Surrogate-model predictions

1. Hf0.5Zr0.5O2 in hafnia's polar orthorhombic form, with Hf and Zr in alternate (001) planes, Ca-on-Hf substitution next to a single C atom replacing O: ML-estimated HSE06 binding energy of the pair in charge state +2 1.88 eV
2. TiO2, Fe on interstitial sites with charge +1, anatase: surrogate HSE06 migration barrier 0.67 eV
3. wurtzite BeO, 0 state of the Zr_Be-V_Be pair: surrogate HSE06 migration energy 2.38 eV
4. wurtzite GaN, F replacing a N atom paired with interstitial Cr: ML-HSE06 (remark: shallow levels aren't counted) transition level above valence band (+3/+2) 1.26 eV